Estimated by a model fitted to DFT

tetragonal Ta2B(101) covered by cubic Al(100) | ML-estimated r2SCAN+rVV10 | work of separation 4.12 J/m²
Pb(111)/thortveitite-structured Sc2Si2O7(110) interface | ML-estimated r2SCAN+rVV10 (remark: this method failed a lab check: a work of adhesion's change between two substrates) | work of separation 0.36 J/m²